# Properties predicted by machine learning for possibly hypothetical materials (not calculations)

## ScB₂/Si(111) contact, with H segregated at the interface
ML-r2SCAN with HSE06 band edges results
remark: this method failed a lab check
n-type barrier height: 0.3 eV

## ScPt₃/diamond(111) contact
ML-r2SCAN with HSE06 band edges results
remark: this method failed a lab check
n-type barrier height: 4.2 eV

## Hf₂Si/6H-SiC(0001) contact
ML-r2SCAN with HSE06 band edges results
remark: this method failed a lab check
n-type barrier height: 0.9 eV

## CaMg₂/O-terminated diamond(100) contact
ML-r2SCAN with HSE06 band edges results
remark: this method failed a lab check
n-type barrier height: 4.2 eV

## WNi4 on AlSb(001)
ML-r2SCAN with HSE06 band edges results
remark: this method failed a lab check
n-type barrier height: 1.1 eV

## Re/ZnO(101̄0) contact
ML-r2SCAN with HSE06 band edges results
remark: this method failed a lab check
n-type barrier height: 0.0 eV

## NiSi₂/diamond(110) contact
ML-r2SCAN with HSE06 band edges results
remark: this method failed a lab check
n-type barrier height: 4.4 eV

## Nb₆C₅/GaP(110) contact
ML-r2SCAN with HSE06 band edges results
remark: this method failed a lab check
n-type barrier height: 1.0 eV